crystal, method, remark, ε(0)
amorphous Al45Ba24Si18La13 oxynitride with 22% N, ML-r²SCAN, a learned potential made the glass, 12.4